Surrogate-model predictions

ML-HSE06 predicts that one Ba atom in place of a host Zr atom in the first coordination shell of the Te-on-O substitution in monoclinic ZrO2 (space group P21/c) (remark: shallow levels aren't counted) has a ε(0/-2) referenced to the valence band edge of 2.5 eV.